crystal; space group; theory; interband ε2 (3 eV)
Pd3S4Sb; P-43m, No. 215; ML-r²SCAN; 9.3
Ni3RuTe8; P4/mmm, No. 123; ML-r²SCAN; 12.0
Yb6Ti23; Fm-3m; ML-r²SCAN; 15.0
La4Mn2Sn5; C2/m, No. 12; ML-r²SCAN; 13.6
Hf2PdCu3Ga2; P3m1; ML-r²SCAN; 15.9
AlAu4In5; P4/mmm, No. 123; ML-r²SCAN; 5.47
Bi2IrLa2Pd3; P3m1, No. 156; ML-r²SCAN; 12.4
B7C23Ca3Rb2; Amm2, No. 38; ML-r²SCAN; 1.44
NbRuB2; P21; ML-r²SCAN; 18.5
Al2Pt5; Cmcm, No. 63; ML-r²SCAN; 14.3
Ca3In3Ni2Pd; P-62m, No. 189; ML-r²SCAN; 9.0
B3LaRu3TaTi; Cm, No. 8; ML-r²SCAN; 20.5
Pt2ZnSi; P4/mmm; ML-r²SCAN; 13.1
Cu4Mg; Immm, No. 71; ML-r²SCAN; 7.55
RhY2Zn; P21/m, No. 11; ML-r²SCAN; 10.7
Ca2Pd2Rh; C2/c, No. 15; ML-r²SCAN; 10.4
Bi2PZr6; P-62m, No. 189; ML-r²SCAN; 12.3
Ga9Pd36Sn9Yb; C2/m, No. 12; ML-r²SCAN; 10.2
Zr10Ga2Au3C5; C2; ML-r²SCAN; 12.8
Ga4Sr; I4/mmm, No. 139; ML-r²SCAN; 20.7
GaNi2Sn2; Pnma, No. 62; ML-r²SCAN; 16.2
LaNiRuSi2; Amm2; ML-r²SCAN; 12.1
SbSrTa; C2/m, No. 12; ML-r²SCAN+rVV10; 11.3
Co2La3Y2; C2/m, No. 12; ML-r²SCAN; 12.7